{"formula": "film of Fm-3m LiF(100) on R-3c Al2O3(0001)", "xc": "ML-r²SCAN+rVV10", "interface dipole [eV]": -0.9}
{"formula": "film of Fm-3m Pd(111) on P21/m HfSe3(001)", "xc": "ML-r²SCAN+rVV10", "interface dipole [eV]": 0.3}
{"formula": "film of P-421m AgYTe2(100) on P-3m1 CaCd2Sb2(10-11)", "xc": "ML-r²SCAN+rVV10", "interface dipole [eV]": 0.8}
{"formula": "film of I4/mmm TiAl3(001) on P-1 Ca2V2O7(101)", "xc": "ML-r²SCAN+rVV10", "interface dipole [eV]": 0.5}
{"formula": "film of Pnma MoO3(100) on I41/amd SrCu2O2(100)", "xc": "ML-r²SCAN+rVV10", "interface dipole [eV]": 2.8}
{"formula": "film of Fm-3m NiSi2(111) on P41212 SiO2(001)", "xc": "ML-r²SCAN+rVV10", "interface dipole [eV]": -2.4}
{"formula": "Fm-3m Au(100) on Cmc21 Al4CO4(010)", "xc": "ML-r²SCAN+rVV10", "interface dipole [eV]": 0.1}
{"formula": "film of Fm-3m Cu(100) on Pm-3m Na3OCl(100)", "xc": "ML-r²SCAN+rVV10", "interface dipole [eV]": 2.5}